Estimated by a model fitted to DFT

| Formula | Case | Method | Reaction energy gain for As_Si(-1) + Na_i(-1) → As_Si–Na_i(-2) [eV] |
|---|---|---|---|
| α-quartz SiO2 | As on Si's site next to interstitial Na | surrogate HSE06 | 0.82 |